Approximate values from a learned model for known or invented materials (not first-principles results)

According to ML-r2SCAN+rVV10, CaZrO3(001) grown on MoO3(100) (remark: this method failed a lab check) has a work of separation of 0.46 J/m².

According to ML-r2SCAN+rVV10, Ta3AlC2(0001) grown on InP(110) (remark: this method failed a lab check) has a work of separation of 2.98 J/m².

According to ML-r2SCAN+rVV10, Fm-3m NaCl(100) on P63mc CdSe(11-20) (remark: this method failed a lab check) has a work of separation of 0.23 J/m².

According to ML-r2SCAN+rVV10, P-3m1 La2O3(01-11) on I-42d AgInTe2(001) (remark: this method failed a lab check) has a work of separation of 0.49 J/m².